Surrogate-model predictions

[surrogate r2SCAN+rVV10] Pnma Ni2Ge(100) on P63/mmc Ti3AlC2(0001): work of separation = 4.14 J/m²
[surrogate r2SCAN+rVV10] C2/m As2Te3(001) on F-43m AlP(110): work of separation = 0.45 J/m²
[surrogate r2SCAN+rVV10] Fm-3m Au(111) on Pnnm CaCl2(100) (remark: this method failed a lab check: work of separation): work of separation = 0.33 J/m²
[surrogate r2SCAN+rVV10] MgNb2O6(100) (Pbcn)/Ga2O3(0001) (R-3c): work of separation = 1.83 J/m²
[surrogate r2SCAN+rVV10] ErMg(111) (Pm-3m)/Ti3AlC2(0001) (P63/mmc): work of separation = 3.34 J/m²
[surrogate r2SCAN+rVV10] Pnma LaScO3(001) on R-3 CaSnO3(10-14): work of separation = 2.2 J/m²
[surrogate r2SCAN+rVV10] TiC(100) (Fm-3m)/MgSe2(100) (Pa-3) (remark: this method failed a lab check: work of separation): work of separation = 0.6 J/m²
[surrogate r2SCAN+rVV10] TlSbTe2(0001) (R-3m)/MgB4(100) (Pnma): work of separation = 0.45 J/m²
[surrogate r2SCAN+rVV10] Pt2Si(100) (I4/mmm)/Nb2O5(001) (C2/c) (remark: this method failed a lab check: work of separation): work of separation = 0.73 J/m²
[surrogate r2SCAN+rVV10] Pm-3m HfRu(110) on Pmmn Cu3Ge(100): work of separation = 3.56 J/m²
[surrogate r2SCAN+rVV10] Pm-3m ScAl3(111) on P-3m1 Ba3MgNb2O9(0001) (remark: this method failed a lab check: work of separation): work of separation = 1.66 J/m²
[surrogate r2SCAN+rVV10] RbCaF3(100) (Pm-3m)/ScPdSb(110) (F-43m): work of separation = 0.9 J/m²
[surrogate r2SCAN+rVV10] P4/mmm MnGa(001) on P-1 CaGe2O5(010) (remark: this method failed a lab check: work of separation): work of separation = 1.82 J/m²
[surrogate r2SCAN+rVV10] Tl(0001) on KTaO3(110) (cubic perovskite structure) (remark: this method failed a lab check: a work of adhesion's change between two substrates): work of separation = 0.56 J/m²
[surrogate r2SCAN+rVV10] NdPt2(100) (Fd-3m)/Ti5Si3(10-10) (P63/mcm): work of separation = 3.85 J/m²
[surrogate r2SCAN+rVV10] Nb3Sn(100) (Pm-3n)/Cs(110) (Im-3m): work of separation = 0.99 J/m²